Note: every value here is a machine-learned estimate of the named method's result; none was calculated or measured. Some random noise has been added.

If you need the interface segregation energy (lowest-energy interface site minus semiconductor bulk site) for the CuAl (relaxed from COD 9017528)/Si (111) interface with interstitial Nb (remark: an idealized interface), surrogate r²SCAN gives -2.3 eV.
Here the E$_b$ (neutral defects, isolated defects minus complex) for Ge on Ga's site next to H on Sb's site in zinc-blende GaSb (F-43m) is given by surrogate HSE as 1.3 eV.
With exchange and correlation described by surrogate HSE, the binding energy (positive if they attract) (between neutral defects) for the Fe–C complex (Fe_i–C_O) in magnesium monoxide is about 6.94 eV.
For a nearest-neighbor N$_{\mathrm{O}}$–Be$_{\mathrm{Ge}}$ pair in α-quartz GeO$_{2}$, the E$_{b}$ (positive means attraction) for neutral pair from neutral constituents at the surrogate HSE level of theory is 2.58 eV.
Checked the surrogate r²SCAN relaxed separation work (lower of the values for leaving the impurity on the film or on the substrate) for the Ag (111)/TiN (110) (rock salt structure) junction incorporating N at 9.2 atoms per nm² (remark: not checked against measurements) and got about 1.5 J/m^2.
For Se on O's site next to interstitial S in wurtzite ZnO (P63mc), the binding energy Eb (neutral defects, energy released on pairing) at the surrogate HSE level of theory is -0.10 eV.
Estimated binding energy of the complex (positive means attraction) for neutral pair from neutral constituents for Re on Ge's site next to interstitial N in zinc-blende SiGe (F-43m, an ordered alloy) (surrogate HSE): 2.1 eV.
The surrogate HSE data give the binding energy (positive if they attract) (between neutral defects) for a Ga-for-Si substitution complexed with a vanadium-for-Si substitution in zinc-blende SiGe (an ordered alloy) as 1.1 eV.
Entry for interstitial W sitting between the a-La0.8Si0.2O1.6 film and the Si (001) surface (remark: an idealized interface; a learned potential made the glass): surrogate r²SCAN solute segregation energy (energy with the dopant at its preferred interface site less that with it in the semiconductor) = about -0.5 eV.
Within surrogate HSE, the binding energy of the added interstitial for one Ta atom in an interstitial position attached to the dopant-decorated vacancy Ge3V in diamond cubic Si (remark: all defects neutral) comes to about 2.7 eV.
Modelling the defect in Ge (germanium) made by adding an extra Mo atom between lattice sites to the N4V cluster with surrogate HSE, one finds that the trap binding energy (last interstitial only, all species neutral, positive if trapped) is about 1.4 eV.
The entry for a substitutional cadmium dopant paired with a substitutional carbon dopant in diamond-cubic Ge (Fd-3m, cubic) records the surrogate HSE Eb (positive = bound) for neutral pair from neutral constituents as about 0.8 eV.
Surrogate HSE total binding energy (neutral cluster relative to all its separate neutral parts, positive if bound) for a single Al3BV defect in Si: 3.9 eV.
With exchange and correlation described by surrogate r²SCAN, the film-substrate work of separation (including relaxation, with the impurity remaining on the surface where it is more stable) for the interface between Pb (111) and NbB (010) (CrB structure) containing an amount of C equivalent to 1.55 ML (remark: not checked against measurements) is 0.5 J/m^2.
